Task: estimate the ML-r2SCAN+rVV10 with HSE06 band edges result for the trigonal SrZn2As2(10-11)/PuBr3-type DyCl3(001) heterojunction (remark: 4f levels left out).
Answer: VBO (film − the substrate) 4.65 eV

Task: estimate the ML-r2SCAN+rVV10 result for P42/mnm TaO2(110) on Pbca ZnAs(001) (remark: this method failed a lab check).
Answer: work of separation W_sep 0.89 J m⁻²

Q: What does ML-r2SCAN give for a neutral Ni vacancy in Ni2F2Sb in P4/mbm (Ni-rich)?
A: The E_f is -0.16 eV.

Task: estimate the ML-r2SCAN+U result for calcium manganese iron oxide (Ca6Mn2Fe2O13) in Cmmm, no. 65.
Answer: shear modulus G 81 GPa

Task: estimate the ML-r2SCAN+U result for manganese chromium tungsten oxide (Mn2CrWO6) in C2/c, no. 15.
Answer: ΔEf -2.13 eV atom⁻¹

Q: What does an ML model of a dielectric-dependent hybrid + spin-orbit coupling give for the interface of BaxSr1−xZrO3 (x = 0.5) with PbZrO3 on KNbO3(001) (remark: this method failed a lab check)?
A: The VBO (first layer − the second layer) is -1.17 eV.

Task: estimate the ML-r2SCAN result for melt-quenched amorphous Ge0.42Zr0.4La0.18O1.91 (remark: a learned potential made the glass).
Answer: low-frequency dielectric constant 16.0

Task: estimate the ML-r2SCAN+rVV10 with HSE06 band edges result for monolayer BiOBr supported on ZrN(100) (remark: this method failed a lab check).
Answer: electron barrier height -0.87 eV

Task: estimate the ML-r2SCAN result for yttrium indium palladium fluoride (Y4In2Pd3F) in Pm, no. 6.
Answer: plasma frequency 2.83 eV

Task: estimate the ML-HSE06 result for Sn_In in indium aluminum phosphide (InAl2P3) in Cc, no. 9 (remark: further charges may be stable).
Answer: E(1+/0) - E_VBM 2.22 eV

Task: estimate the ML-r2SCAN+rVV10 result for orthorhombic Na2S5(001) covered by cubic FeNi3(100) (remark: this method failed a lab check).
Answer: work of separation W_sep 3.20 J m⁻²

Q: What does ML-r2SCAN give for melt-quenched amorphous Si0.21Se0.69S0.1 (remark: a learned potential made the glass)?
A: The low-frequency dielectric constant is 6.09.

Task: estimate the ML model of a dielectric-dependent hybrid + spin-orbit coupling result for the interface of LaYO3 with YInO3 on SrZrO3(001) (remark: this method failed a lab check).
Answer: VBO (first layer − the second layer) -0.18 eV

Task: estimate the ML-r2SCAN result for amorphous SiO2/HfO2 with a mixed-oxide dipole layer (50% Nb, 50% Tb) (remark: a learned potential made the glass; this method failed a lab check; the HfO2 is largely crystalline).
Answer: shift in threshold voltage -0.189 V

Q: What does ML-r2SCAN+rVV10 give for C16H10F12 in P-1?
A: The mh is 7.1 m_0.

Q: What does ML-r2SCAN+rVV10 give for melt-quenched amorphous Bi0.12Ge0.02Se0.86 (remark: a learned potential made the glass)?
A: The energy of formation ΔEf is 0.00 eV atom⁻¹.